At the ML-r²SCAN level, GaInSiTeSe (P3m1) (absolute temperature 300 K) shows a frequency at which the normalised accumulated lattice thermal conductivity reaches 50% of 48 cm^-1.
According to ML-r²SCAN+U and PBEsol+U, Cs2Pd3US6 (Fmmm) has a highest polar LO phonon frequency of 344 cm^-1.
According to ML-r²SCAN+rVV10, P4/mmm CoPt(101) on P63/mmc Pt2Si3(0001) has a shortest interatomic distance across the interface of 2.4 Å.
At the ML-HSE06 level, BeGeAsP (Cc) shows a refr. index of 3.1.